Surrogate-model predictions

compound	space group	case	functional	remark	result
diamond cubic Si	Fd-3m	interstitial O atom and a single Cr interstitial side by side	ML-HSE06	-	energy gain upon Cr_i(0) + O_i(0) → Cr_i–O_i(0) 0.55 eV
ferroelectric orthorhombic HfO2	-	nearest-neighbour configuration of the Cu_i defect and F occupying one O site	ML-HSE06	shallow levels aren't counted	+2/0 level relative to the VBM 4.67 eV
α-Al2O3	-	nearest-neighbor pair of F on the O site and As at an Al site	ML-predicted HSE06	-	energy released by the reaction As_Al(+2) + F_O(+1) → As_Al–F_O(+3) -0.96 eV
wurtzite GaN	P63mc	C on N's site next to N on Ga's site	ML-estimated HSE06	-	binding energy (positive if they attract) (Fermi level at the conduction band's bottom) 0.9 eV
4H-SiC	-	Sn on the C site beside Ga at a Si site	ML-estimated HSE06	shallow levels aren't counted	transition level for +2/+1 relative to the VBM 0.03 eV
bixbyite In2O3	-	Ca on In's site next to Ga on In's site	surrogate HSE06	shallow levels aren't counted	energy of the 0/-1 transition below the conduction band bottom 1.7 eV
AlN	-	vacant Al site complexed with vanadium at an interstitial site	ML-estimated HSE06	shallow levels aren't counted	transition level above valence band (0/-1) 3.51 eV
baddeleyite (ZrO2)	-	nearest-neighbor pair of interstitial Fe and Ba substituting for Zr	ML-estimated HSE06	-	binding energy, neutral complex from neutral partners 4.09 eV
Sc2O3	Ia-3	La hopping via vacancies, bixbyite, on Sc's site, paired with a vacancy of Sc, charge -3	surrogate r2SCAN	-	kinetic barrier to long-range diffusion 2.93 eV
cubic BN	-	In on the B sublattice as a nearest neighbour of O at a site normally held by N	estimated HSE06	-	binding energy (positive if they attract) (Fermi level at the conduction band's bottom) 2.49 eV
rock-salt MgO	-	Be_Mg-Li_Mg pair	surrogate HSE06	-	binding energy for all-neutral constituents 0.81 eV
hafnon (HfSiO4)	-	1NN complex of Be occupying one Hf site with one Mn atom in place of a host Hf atom	ML-estimated HSE06	-	binding energy of the complex formed via Be_Hf(+1) + Mn_Hf(+1) → Be_Hf–Mn_Hf(+2) 0.28 eV
monoclinic Ga2O3	-	complex of arsenic replacing an oxygen atom and interstitial fluorine	estimated HSE06	shallow levels aren't counted	ε(0/-1) − E_V 3.18 eV
zinc-blende GaAs	F-43m	Zr substituting for Ga adjacent to As on the Ga sublattice	ML-HSE06	shallow levels aren't counted	energy of the +2/+1 transition above the valence band top 0.43 eV
alpha-quartz SiO2	P3221	nearest-neighbor pair of P in place of one Si atom and a Be_Si substitution	ML-estimated HSE06	-	binding energy (positive if they attract) (Be_Si(0) + P_Si(+1) → Be_Si–P_Si(+1)) 0.58 eV
β-Si3N4	-	interstitial Mn and the C_Si substitutional defect side by side	surrogate HSE06	shallow levels aren't counted	transition level for +3/+2 relative to the VBM 0.11 eV